Predictions of a model fitted to DFT for real and hypothetical materials

When a Zn dopant on an In site (ZnIn) in indium nitride (InN) (P6$_{3}$mc, hexagonal) is calculated with ML-r2SCAN with HSE06 band edges (remark: further charges may be stable), the (0/-) charge transition level above the VBM is 0.10 eV. When Br on S's site in ZnP2S6 (C2/c) is calculated with ML-r2SCAN with HSE06 band edges (remark: further charges may be stable), the (0/-) charge transition level above the VBM is 1.85 eV. When a Si dopant on a Sb site (SiSb) in CdGa$_{4}$Sb$_{4}$Se (R3m, rhombohedral) is calculated with ML-DD-RSH-CAM (remark: further charges may be stable), the (0/-) charge transition level above the VBM is 0.00 eV. We ran ML-HSE on H in an interstitial position (H$_\text{i}$) in gallium niobate (GaNbO$_{4}$) (C2/m, monoclinic) (remark: further charges may be stable) and found that its (0/-) charge transition level above the VBM is 4.72 eV. When Tm on H's site in Nb3H9Se4O8 (P212121) is calculated with ML-r2SCAN with HSE06 band edges (remark: further charges may be stable; 4f levels left out), the (0/-) charge transition level above the VBM is 2.09 eV. We ran ML-HSE on Mg on Ga's site in Ga4As3P (P-43m) (remark: further charges may be stable) and found that its (0/-) charge transition level above the VBM is 0.04 eV. When a Zn dopant on a Ge site (ZnGe) in GeO$_{4}$Pd (C2/m, monoclinic) is calculated with ML-r2SCAN+rVV10 with HSE06 band edges (remark: further charges may be stable), the (0/-) charge transition level above the VBM is 1.37 eV. When a N dopant on a S site (NS) in Ag$_{2}$MgO$_{3}$SSi (P$\bar{1}$, triclinic) is calculated with ML-DD-RSH-CAM (remark: further charges may be stable), the (0/-) charge transition level above the VBM is 1.78 eV. When a Fe dopant on a Mg site (FeMg) in magnesium silicon arsenide (MgSiAs$_{2}$) (P$\bar{4}$m2, tetragonal) is calculated with ML-r2SCAN+rVV10 with HSE06 band edges (remark: further charges may be stable), the (0/-) charge transition level above the VBM is 1.19 eV. We ran ML-HSE on a N dopant on an O site (NO) in strontium pyroniobate (Sr$_{2}$Nb$_{2}$O$_{7}$) (C2/m, monoclinic) (remark: further charges may be stable) and found that its (0/-) charge transition level above the VBM is 2.24 eV. When an Ag dopant on a Cu site (AgCu) in copper gallium telluride (CuGaTe$_{2}$) (I$\bar{4}$2d, tetragonal) is calculated with ML-r2SCAN+rVV10 with HSE06 band edges (remark: further charges may be stable), the (0/-) charge transition level above the VBM is 1.07 eV. When W on Ta's site in BaTaF7 (Pa-3) is calculated with ML-r2SCAN with HSE06 band edges (remark: further charges may be stable), the (0/-) charge transition level above the VBM is 6.25 eV. When a Sn dopant on a Sb site (SnSb) in bismuth antimonate (BiSbO$_{4}$) (C2/c, monoclinic) is calculated with ML-HSE (remark: further charges may be stable), the (0/-) charge transition level above the VBM is 0.73 eV. When Mg on Ge's site in Ca5GeP2 (P21/c) is calculated with ML-r2SCAN with HSE06 band edges (remark: further charges may be stable), the (0/-) charge transition level above the VBM is 0.55 eV. When an Ir dopant on an O site (IrO) in barium cadmium niobate (Ba$_{3}$CdNb$_{2}$O$_{9}$) (P$\bar{3}$m1, trigonal) is calculated with ML-HSE (remark: further charges may be stable), the (0/-) charge transition level above the VBM is 2.63 eV. When an Al dopant on a Si site (AlSi) in As$_{4}$Ga$_{2}$MgSi (I$\bar{4}$2m, tetragonal) is calculated with ML-r2SCAN with HSE06 band edges (remark: further charges may be stable), the (0/-) charge transition level above the VBM is 0.02 eV. We ran ML-r2SCAN with HSE06 band edges on O vacancy in Ac2As4O9 (P-1) (remark: further charges may be stable) and found that its (0/-) charge transition level above the VBM is 3.59 eV. When a Cr dopant on a Cd site (CrCd) in cadmium telluride (CdTe) (F$\bar{4}$3m, cubic) is calculated with ML-r2SCAN+rVV10 with HSE06 band edges (remark: further charges may be stable), the (0/-) charge transition level above the VBM is 1.31 eV. We ran ML-DD-RSH-CAM on Ag on Al's site in AgAlO2 (R-3m) (remark: further charges may be stable) and found that its (0/-) charge transition level above the VBM is 1.78 eV. We ran ML-r2SCAN with HSE06 band edges on C on O's site in Li2O (Pnma) (remark: further charges may be stable) and found that its (0/-) charge transition level above the VBM is 3.75 eV. We ran ML-HSE on a K dopant on a Ba site (KBa) in BaO$_{6}$PbTe (P312, trigonal) (remark: further charges may be stable) and found that its (0/-) charge transition level above the VBM is 0.76 eV. When a Ni dopant on an In site (NiIn) in AlIn$_{2}$Sb$_{3}$ (I$\bar{4}$m2, tetragonal) is calculated with ML-r2SCAN+rVV10 with HSE06 band edges (remark: further charges may be stable), the (0/-) charge transition level above the VBM is 0.16 eV. We ran ML-DD-RSH-CAM on Ge on O's site in LaOF (P4/nmm) (remark: further charges may be stable) and found that its (0/-) charge transition level above the VBM is 4.90 eV. We ran ML-r2SCAN with HSE06 band edges on a C dopant on an As site (CAs) in cobalt triarsenide (CoAs$_{3}$) (Im$\bar{3}$, cubic) (remark: further charges may be stable) and found that its (0/-) charge transition level above the VBM is 0.01 eV. When an As dopant on a Te site (AsTe) in AgAlMg$_{2}$Te$_{4}$ (I$\bar{4}$2m, tetragonal) is calculated with ML-r2SCAN+rVV10 with HSE06 band edges (remark: further charges may be stable), the (0/-) charge transition level above the VBM is 0.78 eV. When Hf vacancy in Ca2Hf7SiSe4O26 (C2) is calculated with ML-HSE (remark: further charges may be stable), the (0/-) charge transition level above the VBM is 1.40 eV. We ran ML-r2SCAN with HSE06 band edges on an Al dopant on a Sr site (AlSr) in BaGa$_{2}$Se$_{5}$Sr (Pca2$_{1}$, orthorhombic) (remark: further charges may be stable) and found that its (0/-) charge transition level above the VBM is 1.66 eV. We ran ML-r2SCAN with HSE06 band edges on a Mg dopant on a Dy site (MgDy) in DyOSi$_{3}$ (R$\bar{3}$m, rhombohedral) (remark: further charges may be stable; 4f levels left out) and found that its (0/-) charge transition level above the VBM is 0.04 eV. We ran ML-HSE on an As dopant on a Se site (AsSe) in In$_{2}$Se$_{4}$Sr (Fddd, orthorhombic) (remark: further charges may be stable) and found that its (0/-) charge transition level above the VBM is 1.12 eV. When Li on Sr's site in SrH2 (Pnma) is calculated with ML-HSE (remark: further charges may be stable), the (0/-) charge transition level above the VBM is 1.11 eV. We ran ML-HSE on a Sn dopant on an In site (SnIn) in AlInK$_{2}$Se$_{4}$ (R$\bar{3}$, rhombohedral) (remark: further charges may be stable) and found that its (0/-) charge transition level above the VBM is 2.08 eV. When interstitial As in K2Na9LiAl2As6 (P1) is calculated with ML-r2SCAN+rVV10 with HSE06 band edges (remark: further charges may be stable), the (0/-) charge transition level above the VBM is 0.74 eV.